Estimates, from a fitted model

# ML-estimated resistivity ρ [microhm-centimetres]; ML-estimated bulk modulus [GPa]; ML-estimated volume per atom [Å³/atom]; ML-estimated Debye temperature [K]; ML-estimated energy of formation [eV/atom]
LuHfSn: 76, 86, 24, 226, -0.61
CaCu2As2: 53, 74, 17.8, 281, -0.58
SrCo2As1.6P0.4: 64, 71, 17.9, 281, -0.68
TaSiP: 78, 190, 15.0, 489, -0.72
O0.17Ru0.83: 34.8, 290, 12.9, 408, -0.20
NbN0.9O0.1 [Fm-3m]: 57, 283, 11.0, 435, -1.2
HfTiMoNbC4: 97, 275, 11.0, 704, -0.76
Ta0.34V0.66 [Im-3m]: 71, 187, 15.3, 291, -0.10
FeCoAs: 245, 136, 12.7, 343, -0.21
ZrTi5MoC7: 67, 246, 10.7, 815, -0.9
Ag3PtC2: 63, 108, 15.0, 220, 0.42
Sr2W3Mo9: 30.0, 186, 17.7, 314, 0.13
CeGe4Mn: 146, 86, 18.8, 298, -0.43
DyRhSi3: 47.4, 128, 16.7, 376, -0.79
CoBi4: 111, 44.1, 27, 125, 0.07
KIr2O6 [Fd-3m]: 308, 136, 14.2, 309, -1.0
TmHfTaNbC4: 63, 241, 12.3, 536, -0.8
PrNi2Ir2C: 87, 197, 14.3, 285, -0.43
NbCo2N [Fm-3m]: 72, 260, 10.8, 426, -0.50
MnCo2As2: 199, 110, 13.9, 326, -0.30
Ba0.3Sr0.7: 39.7, 11.1, 57, 130, -0.03
RuCrO2: 16.0, 194, 10.7, 478, -1.5
PdTiO2: 47.8, 169, 11.7, 434, -2.3
Nb1.8Ti0.2AlC: 43.9, 177, 14.3, 554, -0.58